Properties predicted by machine learning (not simulated directly).

amorphous In0.66Hf0.2Zn0.14O1.53 by ML-r2SCAN+rVV10 (remark: a learned potential made the glass) → density ρ 7.33 g/cm³
amorphous aluminum boron oxynitride (Al0.5B0.5O0.719N0.521) by ML-r2SCAN+rVV10 (remark: a learned potential made the glass) → density ρ 2.63 g/cm³
amorphous Hf68Sr19Zr13 oxynitride with 25% N by ML-r2SCAN+rVV10 (remark: a learned potential made the glass) → density ρ 8.06 g/cm³
amorphous Ge0.53Ga0.42As0.05 by ML-r2SCAN+rVV10 (remark: a learned potential made the glass) → density ρ 5.43 g/cm³
amorphous Ge0.48Te0.27Sn0.25 by ML-r2SCAN+rVV10 (remark: a learned potential made the glass) → density ρ 5.72 g/cm³
amorphous Se0.63Si0.24Ta0.13 by ML-r2SCAN+rVV10 (remark: a learned potential made the glass) → density ρ 4.40 g/cm³
amorphous Si61B39 oxynitride with 68% N by ML-r2SCAN+rVV10 (remark: a learned potential made the glass) → density ρ 2.57 g/cm³
amorphous Ir59Si41 oxide by ML-r2SCAN+rVV10 (remark: a learned potential made the glass) → density ρ 5.77 g/cm³
amorphous Co0.63B0.23P0.14 by ML-r²SCAN (remark: a learned potential made the glass) → density ρ 7.62 g/cm³
amorphous silicon tungsten tantalum oxynitride (Si0.61W0.23Ta0.16O0.991N0.879) by ML-r2SCAN+rVV10 (remark: a learned potential made the glass) → density ρ 5.30 g/cm³
amorphous Bi0.61Te0.29Hf0.06Y0.04O1.68 by ML-r2SCAN+rVV10 (remark: a learned potential made the glass) → density ρ 7.56 g/cm³
amorphous zirconium-palladium (75 at.% Zr and 25 at.% Pd) by ML-r²SCAN (remark: a learned potential made the glass) → density ρ 7.50 g/cm³
amorphous Fe0.82B0.07W0.06P0.05 by ML-r²SCAN (remark: a learned potential made the glass) → density ρ 8.38 g/cm³
amorphous La29In9Se62 by ML-r2SCAN+rVV10 (remark: a learned potential made the glass) → density ρ 5.72 g/cm³
amorphous silicon tungsten boron oxynitride (Si0.84W0.13B0.03O1.486N0.419) by ML-r2SCAN+rVV10 (remark: a learned potential made the glass) → density ρ 3.19 g/cm³
amorphous H66Ga15B19 by ML-r²SCAN (remark: a learned potential made the glass) → density ρ 4.01 g/cm³
amorphous Ta0.59Ti0.23Zr0.18O2.29 by ML-r2SCAN+rVV10 (remark: a learned potential made the glass) → density ρ 6.61 g/cm³
amorphous As0.47Te0.43Se0.1 by ML-r2SCAN+rVV10 (remark: a learned potential made the glass) → density ρ 5.21 g/cm³
amorphous Al66Hf27La7 oxide by ML-r2SCAN+rVV10 (remark: a learned potential made the glass) → density ρ 5.49 g/cm³
amorphous Sn84In9P7 oxide by ML-r2SCAN+rVV10 (remark: a learned potential made the glass) → density ρ 6.29 g/cm³
amorphous Ta0.66Ge0.34O2.33 by ML-r2SCAN+rVV10 (remark: a learned potential made the glass) → density ρ 6.34 g/cm³
amorphous Sb0.48Ti0.28S0.24 by ML-r2SCAN+rVV10 (remark: a learned potential made the glass) → density ρ 5.24 g/cm³
amorphous Ge0.47Ga0.29Al0.13Zr0.11O1.79 by ML-r2SCAN+rVV10 (remark: a learned potential made the glass) → density ρ 4.48 g/cm³
amorphous silicon hafnium oxynitride (Si0.82Hf0.18O1.24N0.507) by ML-r2SCAN+rVV10 (remark: a learned potential made the glass) → density ρ 3.75 g/cm³